Neural-network predictions for real and hypothetical materials (not simulated directly):

According to ML-r²SCAN+rVV10 with HSE06 band edges, Ru5Si3 (010) deposited on InTaO4 (110) (remark: this method failed a lab check) has a Schottky barrier to the conduction band of 1.68 eV.

According to ML-r²SCAN+rVV10 with HSE06 band edges, Ni2Si (100) deposited on Li2PdO2 (011) (remark: this method failed a lab check) has a Schottky barrier to the conduction band of 1.11 eV.

According to ML-r²SCAN+rVV10 with HSE06 band edges, BaMoO3 (100) deposited on tetragonal GeO2 (100) (remark: this method failed a lab check) has a Schottky barrier to the conduction band of 0.05 eV.

At the ML-r²SCAN+rVV10 with HSE06 band edges level, I4/mcm Nb5Si3(101) on Fd-3m La2Zr2O7(110) (remark: this method failed a lab check) shows a Schottky barrier to the conduction band of 1.56 eV.

According to ML-r²SCAN+rVV10 with HSE06 band edges, TiIr3 (100) deposited on Zn2PN3 (100) (remark: this method failed a lab check) has a Schottky barrier to the conduction band of 2.04 eV.

At the ML-r²SCAN+rVV10 with HSE06 band edges level, C2/m CuAl(001) on R-3m LaCuO2(01-12) (remark: this method failed a lab check) shows a Schottky barrier to the conduction band of 1.14 eV.

At the ML-r²SCAN+rVV10 with HSE06 band edges level, PtSe2 (0001) deposited on AlTaO4 (010) (remark: this method failed a lab check) shows a Schottky barrier to the conduction band of 2.66 eV.

At the ML-r²SCAN+rVV10 with HSE06 band edges level, P-6m2 NbN(10-10) on Fm-3m Na2Se(111) (remark: this method failed a lab check) shows a Schottky barrier to the conduction band of 2.65 eV.

At the ML-r²SCAN+rVV10 with HSE06 band edges level, P4/mcc TaTe4(100) on P-3m1 SnS2(0001) (remark: this method failed a lab check) shows a Schottky barrier to the conduction band of 0.25 eV.

At the ML-r²SCAN+rVV10 with HSE06 band edges level, Pd20Te7 (01-12) deposited on MgSiAs2 (101) (remark: this method failed a lab check) shows a Schottky barrier to the conduction band of 1.00 eV.

According to ML-r²SCAN+rVV10 with HSE06 band edges, CoSi2 (111) deposited on BeTe (100), fit 2 (remark: this method failed a lab check) has a Schottky barrier to the conduction band of 1.82 eV.

According to ML-r²SCAN+rVV10 with HSE06 band edges, P4/mmm TaRu(110) on C2/m Ga4GeO8(20-1) (remark: this method failed a lab check) has a Schottky barrier to the conduction band of 0.34 eV.

According to ML-r²SCAN+rVV10 with HSE06 band edges, Re (10-11) deposited on Ca3SiO (100) (remark: this method failed a lab check) has a Schottky barrier to the conduction band of 0.59 eV.

According to ML-r²SCAN+rVV10 with HSE06 band edges, TaIr3 (111) deposited on La2SiO5 (100) (remark: this method failed a lab check) has a Schottky barrier to the conduction band of 2.67 eV.

According to ML-r²SCAN+rVV10 with HSE06 band edges, ScPt (110) deposited on SrTa4O11 (11-20) (remark: this method failed a lab check) has a Schottky barrier to the conduction band of 0.81 eV.

According to ML-r²SCAN+rVV10 with HSE06 band edges, In (101) deposited on Cu2ZnSiS4 (010) (remark: this method failed a lab check) has a Schottky barrier to the conduction band of 1.15 eV.